Surrogate-model predictions

Within estimated DFT-HSE06, Cu on In's site next to Hf on In's site in bixbyite In2O3 (space group Ia-3) (remark: shallow levels aren't counted) is found to have a transition level above valence band (+1/0) of 0.9 eV.
Within ML-predicted DFT-HSE06, As_{O}-Sn_{Hf} in monoclinic HfO2 (space group P2_1/c) is found to have a binding energy (positive if they attract) (between neutral defects) of 0.63 eV.
In_{Al}-S_{N} in 2H-AlN was studied in ML-DFT-HSE06 (remark: shallow levels aren't counted), where its transition level above valence band (0/-1) equals 5.5 eV.
Within ML-estimated DFT-HSE06, Fe_{i}-Ni_{i} in diamond cubic Si (space group Fd-3m) (remark: shallow levels aren't counted) is found to have a transition level above valence band (+1/0) of 0.74 eV.
Within surrogate DFT-HSE06, Ga on Al's site next to interstitial N in alpha-Al2O3 (space group R-3c) is found to have a binding energy (positive if they attract) (Ga_Al(0) + N_i(+3) → Ga_Al–N_i(+3)) of 0.31 eV.
N_{O}-O_{i} in m-O2Zr was studied in estimated DFT-HSE06, where its binding energy (positive if they attract) (N_O(+4) + O_i(+2) → N_O–O_i(+6)) equals 0.9 eV.